The numbers that follow are not calculations or measurements: all are machine-learned estimates of what the specified method would give. Some random noise has been added.

For Hf on Ge's site next to interstitial Fe in diamond-cubic Ge (Fd-3m), the complex binding energy for neutral defects (positive = bound) expected from ML-estimated HSE06 hybrid DFT is 1.25 eV.
ML-estimated HSE06 hybrid DFT | the Ca–Cl complex (Ca_{Ge}–Clᵢ) in α-germanium | association energy (neutral pair from neutral constituents, energy cost of separating the pair) | about 2.3 eV
If you need the binding energy (positive if they attract) (between neutral defects) for a lithium-for-silicon substitution complexed with an indium-for-silicon substitution in zinc blende Si0.5Ge0.5 (F-43m, cubic, alloy with ordered site occupancy), ML-estimated HSE06 hybrid DFT gives 0.6 eV.
For the Eb for neutral pair from neutral constituents (isolated defects minus complex) of the Br–In complex (BrSi–InSi) in diamond cubic Si (Fd-3m), ML-estimated HSE06 hybrid DFT yields 1.82 eV.
Result for Cr on Si's site next to Sn on Si's site in diamond cubic Si (Fd-3m), ML-estimated HSE06 hybrid DFT level, complex binding energy (neutral defects, energy cost of separating the pair): 0.5 eV.
[ML-estimated HSE06 hybrid DFT] The E_bind (neutral pair from neutral constituents, positive = bound) for the manganese-oxygen pair (Mn_Ge–O_i) in diamond-cubic Ge (Fd-3m) is about 1.19 eV.
Using ML-estimated HSE06 hybrid DFT, we find that the capture energy (drop in energy on adding one neutral interstitial to the neutral cluster) for a vacancy decorated with two B on adjacent substitutional sites in diamond-cubic germanium after capturing a single Co interstitial is 3.5 eV.
The association energy (> 0 is attractive) for neutral defects for a Cu–Sr defect pair (CuGe–SrGe) in Ge, according to ML-estimated HSE06 hybrid DFT, is about 2.0 eV.
